Surrogate-model predictions

{"compound": "AcH₂ (111) (Fm3̄m) with a RuAl (110) (Pm3̄m) overlayer", "method": "estimated r2SCAN+rVV10", "ideal work of separation (W_sep) [J m-2]": 2.43}
{"compound": "CoB (001) (Pnma) with a Ti₂GaN (0001) (P6₃/mmc) overlayer", "method": "estimated r2SCAN+rVV10", "ideal work of separation (W_sep) [J m-2]": 6.41}
{"compound": "ZrO₂ (001) (P4₂/nmc) with a ZrSiSe (001) (P4/nmm) overlayer", "method": "estimated r2SCAN+rVV10", "remark": "this method failed a lab check: work of separation", "ideal work of separation (W_sep) [J m-2]": 1.23}
{"compound": "Fd-3m LiGa(111) on I4/mmm NbPd3(001)", "method": "estimated r2SCAN+rVV10", "ideal work of separation (W_sep) [J m-2]": 2.53}